Estimates for ideal, clean interfaces

ML-predicted r2SCAN+rVV10 gives NbIr(100) covered by ZrN(100) a work of separation per unit area of 3.4 J/m^2.
ML-predicted r2SCAN+rVV10 predicts that LuIr₂(110) covered by MnBi(101̄0) has a work of separation per unit area of 2.8 J/m^2.
ML-predicted r2SCAN+rVV10 gives PtIn₂(110) covered by PrMg(110) a work of separation per unit area of 2.15 J/m^2.
ML-predicted r2SCAN+rVV10 gives I4/mmm KAgO(110) on P63/mmc InSe(0001) a work of separation per unit area of 0.31 J/m^2.
ML-predicted r2SCAN+rVV10 gives SnWO₄(010) covered by cubic ZrO₂(110) a work of separation per unit area of 1.34 J/m^2.
ML-predicted r2SCAN+rVV10 predicts that Al(111) on a lithium niobate-structured LiTaO₃(101̄0) substrate (remark: this method failed a lab check: a work of adhesion's change between two substrates) has an interface separation energy of 1.13 J/m^2.
ML-predicted r2SCAN+rVV10 gives Ru(0001) on a wurtzite-structured BeO(112̄0) substrate (remark: this method failed a lab check: a work of adhesion's change between two substrates) an interface separation energy of 1.08 J/m^2.
ML-predicted r2SCAN+rVV10 predicts that Ti₃Ge(101) covered by LuMg(110) has a work of separation per unit area of 2.61 J/m^2.
ML-predicted r2SCAN+rVV10 predicts that Y₂Ge₂O₇(100) covered by TaRu(110) (remark: this method failed a lab check: work of separation) has a work of separation per unit area of 2.48 J/m^2.
ML-predicted r2SCAN+rVV10 predicts that MnS(100) covered by orthorhombic BiVO₄(010) has a work of separation per unit area of 0.99 J/m^2.
ML-predicted r2SCAN+rVV10 gives CaWO₄(001) covered by PbSe(111) a work of separation per unit area of 0.31 J/m^2.
ML-predicted r2SCAN+rVV10 gives PdGa(111) covered by Mo₃Ge(111) a work of separation per unit area of 4.16 J/m^2.
ML-predicted r2SCAN+rVV10 gives Ag₂GeO₃(010) covered by hexagonal NbN(101̄0) (remark: this method failed a lab check: work of separation) a work of separation per unit area of 1.34 J/m^2.
ML-predicted r2SCAN+rVV10 gives TbTe(100) covered by AuSn(0001) a work of separation per unit area of 1.5 J/m^2.
ML-predicted r2SCAN+rVV10 gives hexagonal MoTe₂(0001) covered by TiRe(110) (remark: this method failed a lab check: work of separation) a work of separation per unit area of 2 J/m^2.
ML-predicted r2SCAN+rVV10 predicts that RuAl(110) on a TaN(101̄1) (ε-TaN type) substrate (remark: this method has passed no lab check, and failed one on pairs that react) has an interface separation energy of 3.61 J/m^2.
ML-predicted r2SCAN+rVV10 gives As(0001) covered by CoSi₂(111) a work of separation per unit area of 1.17 J/m^2.
ML-predicted r2SCAN+rVV10 gives LiPb(011̄2) covered by VB₂(101̄2) a work of separation per unit area of 2.34 J/m^2.
ML-predicted r2SCAN+rVV10 predicts that Fm-3m NiSi2(110) on F-43m ErAuSn(110) (remark: this method failed a lab check: work of separation) has a work of separation per unit area of 2.24 J/m^2.
ML-predicted r2SCAN+rVV10 predicts that Ir₄Si₅(001) covered by FePd(001) has a work of separation per unit area of 3.98 J/m^2.
ML-predicted r2SCAN+rVV10 predicts that HgF₂(111) covered by CrO₂(110) (remark: this method failed a lab check: work of separation) has a work of separation per unit area of 1.53 J/m^2.
ML-predicted r2SCAN+rVV10 gives I41/a CaMoO4(001) on R-3 BaSnF6(10-10) a work of separation per unit area of 0.7 J/m^2.
ML-predicted r2SCAN+rVV10 predicts that VIr₃(100) covered by Bi(0001) has a work of separation per unit area of 1.99 J/m^2.
ML-predicted r2SCAN+rVV10 gives PtGe(001) covered by FeAl₃Si₂(100) a work of separation per unit area of 2.25 J/m^2.
ML-predicted r2SCAN+rVV10 predicts that InAs(100) covered by YZn(111) (remark: this method failed a lab check: work of separation) has a work of separation per unit area of 2.74 J/m^2.
ML-predicted r2SCAN+rVV10 gives Pm-3m ScF3(110) on I-42d AgInS2(110) a work of separation per unit area of 0.91 J/m^2.
ML-predicted r2SCAN+rVV10 predicts that hexagonal CdSe(112̄0) covered by PrN(100) has a work of separation per unit area of 0.61 J/m^2.
ML-predicted r2SCAN+rVV10 gives Pd₂B(101) covered by CuAu₃(111) a work of separation per unit area of 2.72 J/m^2.
ML-predicted r2SCAN+rVV10 predicts that MnAl(001) covered by Mo₃Si(110) has a work of separation per unit area of 4.89 J/m^2.
ML-predicted r2SCAN+rVV10 predicts that BiNbO₄(010) covered by Nb₃Si₂(111) (remark: this method failed a lab check: work of separation) has a work of separation per unit area of 1.91 J/m^2.
ML-predicted r2SCAN+rVV10 gives CuTe(001) covered by SrMg(100) a work of separation per unit area of 1.62 J/m^2.
ML-predicted r2SCAN+rVV10 gives PbZrO₃(001) covered by BaNb₇O₉(001) (remark: this method failed a lab check: work of separation) a work of separation per unit area of 2.57 J/m^2.